# Values estimated by a neural network for real and hypothetical materials (not calculations)

At the ML-DFT (r2SCAN) level, La₂Rh₄Ga₃(110) surface (space group Cmce) shows a γ_surf of 1.32 J m⁻².

According to ML-DFT (r2SCAN), NiWO₄(100) surface (space group Cmcm) has a γ_surf of 0.63 J m⁻².

At the ML-DFT (r2SCAN) level, the (11-20) surface of Be34FeCo7Ni4 (space group R-3m) shows a γ_surf of 2.52 J m⁻².

At the ML-DFT (r2SCAN) level, Ta₄FeGe₃(110) surface (space group I4/mcm) shows a γ_surf of 1.88 J m⁻².

According to ML-DFT (r2SCAN), KSbTeO₆(0001) surface (space group P3̄1c) has a γ_surf of 0.35 J m⁻².

At the ML-DFT (r2SCAN) level, ordered In₁.₅Al₀.₅O₃(221) surface (space group Cm) shows a γ_surf of 1.11 J m⁻².

According to ML-DFT (r2SCAN), the (20-1) surface of CaZn15S16 (space group Pm) has a γ_surf of 0.49 J m⁻².

According to ML-r2SCAN+D4, Cd₂PCl(100) surface (space group I4̄2d) has a γ_surf of 0.43 J m⁻².

At the ML-DFT (r2SCAN) level, Li₁₄Mn₂S₉(0001) surface (space group P3̄) shows a γ_surf of 0.40 J m⁻².

At the ML-DFT (r2SCAN) level, the (103) surface of Y2RuInC (space group P4/mmm) shows a γ_surf of 1.45 J m⁻².

According to ML-DFT (r2SCAN), AuIr₃(202̄1) surface (space group P6₃/mmc) has a γ_surf of 1.89 J m⁻².

At the ML-r2SCAN+rVV10 level, K₂RaSnI₃Br₆(011) surface (space group P1) shows a γ_surf of 0.18 J m⁻².

At the ML-DFT (r2SCAN) level, Hf₂ZrTi₂Os₅Sn₅Al₅(101̄) surface (space group C2) shows a γ_surf of 1.88 J m⁻².

According to ML-r2SCAN+rVV10, Na₄ZrSc₃Zn₁₆(111) surface (space group P4/m) has a γ_surf of 1.13 J m⁻².

At the ML-r2SCAN+rVV10 level, In₅Se₃(110) surface (space group Cmcm) shows a γ_surf of 0.37 J m⁻².

At the ML-DFT (r2SCAN) level, the (021) surface of Ca3Sn2O7 (space group Cmcm) shows a γ_surf of 1.30 J m⁻².